# ML estimates for possibly hypothetical materials (not calculations)

Y2RhGa2 in C2/m / ML-DFT-r2SCAN (remark: without LO-TO splitting) / highest phonon wavenumber at q = 0 (without LO–TO splitting) 226 cm^-1
orthorhombic NaF₂ in Immm / ML-DFT-r2SCAN (remark: without LO-TO splitting) / highest phonon wavenumber at q = 0 (without LO–TO splitting) 498 cm^-1
orthorhombic CaIrSi₂ in Cmcm / ML-DFT-r2SCAN (remark: without LO-TO splitting) / highest phonon wavenumber at q = 0 (without LO–TO splitting) 402 cm^-1
monoclinic Mn₂Se₃O₈ in C2/c / ML-r²SCAN+U (remark: without LO-TO splitting) / highest phonon wavenumber at q = 0 (without LO–TO splitting) 850 cm^-1